Rough figures, taken from calculations and perturbed at random.

Q: What is the approximate r2SCAN (VASP, relaxed) electron injection barrier shift for C for Si in the film (site 11, with 7 Ti and 2 Si as neighbours) at a contact of amorphous Ti0.50Si0.50 on Si, sample 7? A: about 0.1 eV.
According to approximate r2SCAN (VASP, relaxed), the electron injection barrier shift for the As-on-Ge defect in atomic layer 3 (site 3, next to 3 Ge and 1 Si atoms) of the Si0.5Ge0.5/amorphous Ti0.33(Si,Ge)0.67 junction, sample 3 equals about -0.6 eV.
Estimated electron injection barrier shift for the As-doped a-Ti0.33Si0.67/Si contact (sample 2, dopant on Si site 1 in plane 3, with 4 Si neighbors) (approximate r2SCAN (VASP, relaxed, k points: 4)): -0.54 eV.
Entry for substitutional As on Si site 6, coordinated by 2 Ti, 2 Ge and 1 Si, in the amorphous layer at the Ti0.50(Si,Ge)0.50/Si0.5Ge0.5 interface (wide sample 6): approximate HSE06 with spin–orbit coupling electron injection barrier shift = 0.03 eV.
For substitutional P on Si site 3 (4 Ti and 2 Si neighbors) in layer 1 of the a-Ti0.50(Si,Ge)0.50/Si0.5Ge0.5 interface (sample 6), approximate HSE06 (VASP, unrelaxed, k points: 2) gives the electron injection barrier shift as 0.06 eV.
Next is the In-doped a-Mo0.33Si0.67/Si contact (sample 4, dopant on Si site 1 in plane 5, with 4 Si neighbors), where approximate r2SCAN (VASP, relaxed, k points: 4, spin orbit: False) puts the electron injection barrier shift at 0.0 eV.
The approximate r2SCAN (VASP, relaxed) prediction for the electron injection barrier shift of the Sn-for-Si substitution in layer 3 of a-Ti0.50(Si,Ge)0.50/Si0.5Ge0.5 interface sample 15 (site 1, NN: 2 Ge + 2 Si) is 0.1 eV.
Within approximate r2SCAN (VASP, relaxed), the electron injection barrier shift for the In-for-Si substitution in layer 2 of a-Ti0.33(Si,Ge)0.67/Si0.5Ge0.5 interface sample 4 (site 1, NN: 1 Ge + 3 Si) comes to 0.20 eV.
The predicted electron injection barrier shift for the B-doped a-Ni0.50Si0.50/Si contact (sample 1, dopant on Si site 1 in plane 3, with 4 Si neighbors), using approximate r2SCAN (VASP, relaxed, k points: 4), is about 0.41 eV.
Within the approximate HSE06 with spin–orbit coupling approximation, the electron injection barrier shift for the As-doped a-Ti0.50Si0.50/Si contact (sample 11, dopant on Si site 1 in plane 4, with 4 Si neighbors) takes the value about -0.41 eV.
What does approximate r2SCAN (Ansatz, on VASP's structure) give for the electron injection barrier shift of B for Si in plane 3 (site 2, with 4 Si as neighbours) at a contact of amorphous Hf0.50Si0.50 on Si, sample 1? about 0.56 eV.
Q: What is the approximate r2SCAN (VASP, relaxed) electron injection barrier shift for the Sn_Si defect at film site 3 of Si/a-Ti0.50Si0.50 interface sample 14 (coordination environment: 7 Ti, 3 Si)? A: about 0.1 eV.
The predicted electron injection barrier shift for the B-for-Si substitution in layer 2 of a-Ti0.50(Si,Ge)0.50/Si0.5Ge0.5 interface sample 13 (site 1, NN: 1 Ge + 3 Si), using approximate r2SCAN (VASP, unrelaxed, k points: 4), is 0.3 eV.
Going by approximate HSE06 with spin–orbit coupling, the electron injection barrier shift for a substitutional phosphorus dopant at the a-Ti0.50(Si,Ge)0.50-on-Si0.5Ge0.5 contact (wide sample 10, atomic layer 3, Si site 1, neighbouring atoms: 1 Ge and 3 Si) should be about -0.37 eV.
For In for Si in plane 1 (site 1, with 1 Ti and 4 Si as neighbours) at a contact of amorphous Ti0.50Si0.50 on Si, wide sample 9, the approximate r2SCAN (VASP, unrelaxed, spin orbit: False) electron injection barrier shift is about 0.08 eV.
